Calculated results with some random noise added

According to approximate HSE06, the Sn vacancy and a single In atom replacing Sn side by side in litharge-type SnO has a depth of the -1/-3 level below the CBM of 0.06 eV.

At the approximate HSE06 level, Si on Al's site next to Zr on Al's site in α-Al2O3 (R-3c) (remark: some electrons of Si_Al–Zr_Al(-3) may be the host's own; some electrons of Si_Al–Zr_Al(-4) may be the host's own) shows a transition level below conduction band (-3/-4) of 0.34 eV.